Machine-learning estimates, not calculations

formula	space group	case	theory	remark	result
monoclinic ZrO2	P21/c	Sr on Zr's site next to interstitial Be	ML-predicted HSE06	shallow levels aren't counted	transition level (2-/0) above Ev 4.67 eV
diamond-cubic Ge	Fd-3m	Mg on Ge's site next to a vacancy of Ge	ML-predicted HSE06	shallow levels aren't counted	double acceptor level (2-/-) above Ev 0.26 eV
CuAu-I ordered In0.5Ga0.5As	P-4m2	defect pair of Ag at the In position and Zn at the In position (Ag_In–Zn_In), alloy with ordered site occupancy	ML-predicted HSE06	shallow levels aren't counted	double acceptor level (2-/-) above Ev 0.34 eV
wurtzite AlN	P63mc	Mg on Al's site next to interstitial Co	ML-estimated HSE06	-	Eb (Mg_Al× + Co_i•• → (Mg_Al-Co_i)••, isolated defects minus complex) 1.47 eV
wurtzite zinc(II) oxide	-	defect pair of F at the O position and Nb at the Zn position (F_O–Nb_Zn)	estimated HSE06	shallow levels aren't counted	transition level (3+/4+) below Ec 1.38 eV
zinc-blende Si0.5Ge0.5	-	defect pair of Ge on the Si site and P at the Si position (Ge_Si–P_Si), alloy with ordered site occupancy	ML-estimated HSE06	-	Eb (Ge_Si× + P_Si• → (Ge_Si-P_Si)•, isolated defects minus complex) 0.01 eV
zinc-blende indium(III) phosphide	-	P-vacancy-assisted migration of P-site Cl, q = +1	ML-r2SCAN	-	migration barrier 2.2 eV
diamond cubic Si	Fd-3m	interstitial Co next to interstitial Ni	surrogate HSE06	-	Eb (Co_i• + Ni_i× → (Co_i-Ni_i)•, isolated defects minus complex) 0.11 eV
cubic yttria	-	defect pair of Ca at the Y position and Cl at the O position (Ca_Y–Cl_O)	ML-estimated HSE06	-	Eb (Ca_Y• + Cl_O•• → (Ca_Y-Cl_O)•••, isolated defects minus complex) 0.86 eV
zinc-blende gallium(III) phosphide	-	defect pair of Mn at the Ga position and N at the P position (Mn_Ga–N_P)	estimated HSE06	-	Eb (Fermi energy at the valence band edge, isolated defects minus complex) 0.37 eV
zinc-blende AlAs	F-43m	Ta on Al's site next to Te on As's site	ML-predicted HSE06	-	Eb (neutral pair from neutral constituents, isolated defects minus complex) 0.37 eV
4H-silicon carbide	P63mc	defect pair of Cr in an interstitial position and H in an interstitial position (Cr_i–H_i)	ML-estimated HSE06	-	Eb (Cr_i•• + H_i• → (Cr_i-H_i)•••, isolated defects minus complex) -0.44 eV
GaN	P63mc	Mo migration by the interstitial mechanism, wurtzite, charge +4	ML-HSE06	-	migration barrier 1.88 eV
La2O3	P-3m1	Cl migration by the vacancy mechanism, hexagonal, on O's site, paired with a vacancy of O, charge +1	ML-estimated r2SCAN	-	migration barrier 2.7 eV
monoclinic hafnia	-	defect pair of C in an interstitial position and Fe in an interstitial position (C_i–Fe_i)	estimated HSE06	-	Eb (C_i•••• + Fe_i• → (C_i-Fe_i)•••••, isolated defects minus complex) -0.72 eV
monoclinic IGZO	P2/m	defect pair of Hf at the Ga position and Li at the In position (Hf_Ga–Li_In), alloy with ordered site occupancy	ML-HSE06	shallow levels aren't counted	donor level (0/+) below Ec 2.55 eV
bixbyite indium(III) oxide	-	Cr_i migration, q = +4	ML-estimated r2SCAN	-	migration barrier 1.56 eV
hafnon (hafnium orthosilicate)	-	defect pair of Ga at the Si position and Ge at the Si position (Ga_Si–Ge_Si)	ML-estimated HSE06	shallow levels aren't counted	donor level (0/+) above Ev 0.35 eV
sapphire (aluminum oxide)	-	defect pair of In at the Al position and Ti at the Al position (In_Al–Ti_Al)	surrogate HSE06	shallow levels aren't counted	transition level (3-/-) below Ec 0.14 eV
monoclinic gallium(III) oxide	-	defect pair of Ag at the Ga position and Sc at the Ga position (Ag_Ga–Sc_Ga)	ML-HSE06	-	Eb (Ag_Ga′′ + Sc_Ga× → (Ag_Ga-Sc_Ga)′′, isolated defects minus complex) 0.09 eV
anatase titania	-	I_i migration, q = -1	ML-estimated HSE06	-	migration barrier 0.97 eV
GeO2	P42/mnm	Pt migration by the interstitial mechanism, rutile, charge 0	surrogate HSE06	-	migration barrier 0.82 eV
beta-Si3N4	P63/m	Li on Si's site next to Ti on Si's site	ML-HSE06	-	Eb (neutral pair from neutral constituents, isolated defects minus complex) 0.45 eV
HfZrO4	Pc	In on Hf's site next to interstitial Be, an ordered alloy	estimated HSE06	shallow levels aren't counted	transition level (3-/-) above Ev 5.38 eV
2H-molybdenum disulphide	P63/mmc	defect pair of F at the S position and Ge at the Mo position (F_S–Ge_Mo)	surrogate HSE06	-	Eb (F_S× + Ge_Mo′ → (F_S-Ge_Mo)′, isolated defects minus complex) 1.31 eV
zinc-blende GaAs	F-43m	N on As's site next to interstitial Na	ML-predicted HSE06	shallow levels aren't counted	transition level (-/+) above Ev 1.22 eV
tetragonal STO	-	defect pair of As at the Ti position and Ca at the Ti position (As_Ti–Ca_Ti)	ML-estimated HSE06	-	Eb (As_Ti′ + Ca_Ti′′ → (As_Ti-Ca_Ti)′′′, isolated defects minus complex) -0.03 eV
rhombohedral perovskite LAO	-	defect pair of Sc at the Al position and Zn at the La position (Sc_Al–Zn_La)	ML-estimated HSE06	-	Eb (Sc_Al× + Zn_La• → (Sc_Al-Zn_La)•, isolated defects minus complex) 0.6 eV
2H-tungsten diselenide	-	defect pair of Al at the W position and Zn at the W position (Al_W–Zn_W)	estimated HSE06	shallow levels aren't counted	acceptor level (-/0) above Ev 0.34 eV
ZrSiO4	I41/amd	B on Si's site next to Hf on Zr's site	estimated HSE06	-	Eb (B_Si× + Hf_Zr× → (B_Si-Hf_Zr)×, isolated defects minus complex) 0.09 eV
α-quartz silicon dioxide	-	S_i migration, q = +2	ML-predicted HSE06	-	migration barrier 0.98 eV
ZnSe	F-43m	P migration by the interstitial mechanism, zinc-blende, charge +3	ML-estimated r2SCAN	-	migration barrier 1.47 eV